Neural-network predictions for real and hypothetical materials (not calculations):

Task: estimate the ML-r2SCAN meta-GGA result for Cd3 Mg1 O1 Se3 (C2/m) (temp. 300 K).
Answer: median phonon group velocity (heat-carrying modes) 1.70 km/s

Q: What does ML-r2SCAN meta-GGA give for B2 O11 Rh1 Sc3 Y1 (P$\bar{1}$) (temp. 300 K)?
A: The median phonon group velocity (heat-carrying modes) is 3.72 km/s.